A fitted model's guesses for possibly hypothetical materials.

AgGa8V6 in P-3 by ML-r2SCAN → interband contribution to ε2 at 3 eV 18.0
Ni3AgSn3GeSe12 in P4/nmm by ML-r2SCAN+rVV10 → interband contribution to ε2 at 3 eV 8.9